Rough figures, taken from calculations and perturbed at random

cubic Y2O3 [Ia-3], nearest-neighbour configuration of Si substituting for Y and the Si-on-Y substitution
functional: approximate HSE06
remark: the host may rearrange around Si_Y–Si_Y(0)
binding energy (positive if they attract) (Si_Y(-1) + Si_Y(+1) → Si_Y–Si_Y(0)): 1.28 eV